Surrogate-model predictions

HfZrO4 (Pc), B on Hf's site next to Se on O's site, an ordered alloy
functional: ML-predicted HSE06
binding energy (positive if they attract) (B_Hf(-1) + Se_O(+4) → B_Hf–Se_O(+3)): 4.11 eV

cubic ZnSe, Cu_i-Hf_Zn
functional: ML-HSE06
remark: shallow levels aren't counted
transition level above valence band (+1/0): 2.35 eV

α-GaN, Y_Ga-Cd_Ga
functional: estimated HSE06
binding energy (positive if they attract) (Cd_Ga(-1) + Y_Ga(0) → Cd_Ga–Y_Ga(-1)): 0.01 eV

BAs (F-43m), migration of the Ti_B–Vac_B pair, zinc-blende, -4 charge state
functional: ML-estimated HSE06
migration barrier: 3.75 eV

anatase (TiO2), Y_Ti-Hf_Ti
functional: ML-HSE06
binding energy (positive if they attract) (between neutral defects): -0.06 eV

rutile SnO2 (P42/mnm), Cl_i-Sb_Sn
functional: surrogate HSE06
remark: shallow levels aren't counted
transition level above valence band (+1/0): 2.84 eV

BN (F-43m), Li_B-C_B
functional: surrogate HSE06
remark: shallow levels aren't counted
transition level above valence band (+1/0): 0.33 eV

antiferrodistortive SrTiO3, Sn_Sr-C_O
functional: ML-estimated HSE06
remark: shallow levels aren't counted
transition level above valence band (+6/+4): 2.38 eV

2H-WSe2 (P63/mmc), Mo_W-Al_W
functional: ML-estimated HSE06
remark: shallow levels aren't counted
transition level below conduction band (0/-1): 1.21 eV

m-ZrO2, Na_Zr-Fe_Zr
functional: estimated HSE06
binding energy (positive if they attract) (Fe_Zr(0) + Na_Zr(-1) → Fe_Zr–Na_Zr(-1)): 0.72 eV

Sc2O3 (Ia-3), Cu hopping between interstitial positions, bixbyite, +1 charge state
functional: estimated r²SCAN
migration barrier: 1.07 eV

Si2N2O (Cmc21), Se_N-Ca_Si
functional: ML-HSE06
remark: shallow levels aren't counted
transition level below conduction band (0/-1): 4.77 eV

ferroelectric orthorhombic HfO2, Sn_Hf-K_Hf
functional: ML-predicted HSE06
remark: shallow levels aren't counted
transition level below conduction band (-1/-3): 4.24 eV

alpha-Al2O3 (R-3c), C on O's site next to S on O's site
functional: ML-predicted HSE06
binding energy (positive if they attract) (Fermi level at the conduction band's bottom): 0.71 eV

c-In2O3, F_i-Be_In
functional: ML-HSE06
remark: shallow levels aren't counted
transition level above valence band (0/-1): 1.37 eV

β-Ga2O3 (C2/m), Mo_Ga-Ga_O
functional: ML-estimated HSE06
binding energy (positive if they attract) (Ga_O(+3) + Mo_Ga(+1) → Ga_O–Mo_Ga(+4)): -0.6 eV